ML-r²SCAN predicts that orthorhombic Au$_{3}$C$_{3}$Fe$_{3}$Sc$_{14}$Si$_{14}$ in Ima2 has a bulk elastic modulus of 120 GPa.
ML-r²SCAN gives Na3Pd3AuSe6S2 in P-1 a high-frequency dielectric constant ε$_{∞}$ (r2SCAN) of 10.0.
ML-r²SCAN predicts that tetragonal AlFe$_{5}$Ta$_{4}$ in P4/mmm has a plasma frequency ω$_{p}$ of 3.11 eV.
ML-r²SCAN gives the neutral V$_{\mathrm{Ga}}$ defect in orthorhombic Ga$_{3}$Sr$_{4}$Zn in Imm2 (Ga-rich limit) a formation energy of 1.31 eV.
ML-r²SCAN predicts that orthorhombic Ge$_{5}$Sr$_{2}$Zn$_{3}$ in Ibam has an E$_{form}$ of -0.34 eV/atom.
ML-r2SCAN on a learned potential's paths gives Ag migration by the vacancy mechanism in AgLaCr2O8 in I-4m2 (charge: 1, path: the easiest) a migration barrier of 1.29 eV.
ML-r2SCAN with HSE06 band edges predicts that the Zr$_{\mathrm{Y}}$ defect in orthorhombic O$_{6}$ScY$_{3}$ in Cmc2$_{1}$ (remark: further charges may be stable) has a (0/+1) CTL above the VBM of 4.61 eV.
ML-HSE06 + SOC gives the junction between GaAs$_{0.6875}$Sb$_{0.3125}$ and Al$_{0.875}$Ga$_{0.125}$As$_{0.3125}$Sb$_{0.6875}$, (001) orientation, at the in-plane lattice constant of In$_{0.25}$Al$_{0.75}$Sb (remark: this method failed a lab check) a band offset CBM(Al$_{0.875}$Ga$_{0.125}$As$_{0.3125}$Sb$_{0.6875}$) − CBM(GaAs$_{0.6875}$Sb$_{0.3125}$) of 0.94 eV.
ML-r²SCAN gives amorphous Ca$_{0.65}$Zr$_{0.25}$Fe$_{0.1}$ (remark: a learned potential made the glass) a formation energy of 0.18 eV/atom.
ML-r2SCAN+rVV10 predicts that BL LiV$_{2}$O$_{4}$(OH) (remark: this method failed a lab check) has an energy per unit area required to separate the layers of 0.614 J/m^2.
ML-r²SCAN predicts that rhombohedral AuBaIr$_{2}$Ni$_{2}$Sr$_{13}$ in R$\bar{3}$ has a room-temperature resistivity of 48 μΩ·cm.
ML-r²SCAN predicts that amorphous titanium zirconium oxynitride (Zr/(Ti+Zr) = 0.22, N/(N+O) = 0.62) (remark: a learned potential made the glass) has a total dielectric constant (electronic + ionic) of 35.4.
ML-r²SCAN predicts that monoclinic Cl$_{6}$Ra$_{2}$V in P2$_{1}$/c has an estimated band gap E$_{g}$ of 2.64 eV.
ML-HSE gives orthorhombic Cl$_{24}$PdRb$_{6}$Si$_{4}$ in Cmme an estimated band gap E$_{g}$ of 3.02 eV.
ML-r²SCAN predicts that tetragonal Au$_{3}$CuHf$_{2}$ in P4mm has a plasma frequency ω$_{p}$ of 3.08 eV.
ML-r²SCAN predicts that orthorhombic BiKO$_{6}$Se$_{2}$ in Pnma has a Tr(κ$_{L}$)/3 of the isotopically pure material at room temperature (BTE, r2SCAN functional) of 0.85 W/m-K.